formula  space group  case  method  remark  result
SrAl2H8  C2/m  -  ML-DFT-r2SCAN  -  ΔE<sub>f</sub> -0.25 eV per atom
amorphous Sb61As14Se25  -  -  an ML model of a learned potential  -  ρ 5.74 g/cm3
ML WSSe (Se side down) in contact with Ag(111)  -  -  ML-r2SCAN+rVV10  -  work of adhesion W<sub>adh</sub> for rigid separation 0.61 J m⁻²
Pd(111) on TaN(001) (rock salt structure)  -  -  ML-r2SCAN+rVV10  this method failed a lab check  work of separation (WoS) 3.77 J m⁻²
AlAs  F-43m  (110) surface  an ML model of the study of adsorption in HSE06+D4 (starting from r2SCAN's structures)  -  ΔE_H* (HSE06+D4) 0.72 eV
SrCO<sub>3</sub>(001) (Pnma)/ZnS(110) (F-43m) heterojunction  -  -  ML-r2SCAN+rVV10 with HSE06 band edges  -  valence band offset (film relative to the substrate) -1.23 eV
FeC<sub>3</sub>NH<sub>4</sub>I homobilayer  -  -  ML-r2SCAN+rVV10  this method failed a lab check  interlayer separation energy 0.229 J m⁻²
Zr<sub>12</sub>Hg<sub>6</sub>BC<sub>8</sub>  No. 44  -  ML-DFT-r2SCAN  -  mean linear CTE at room temperature 8.0 ppm/°C